Machine-learning estimates, not calculations

P-3m1 TiSe2(0001) on I4/mmm Y2BiO2(101)
functional: ML-predicted r2SCAN+rVV10
work of separation per unit area: 1 J m⁻²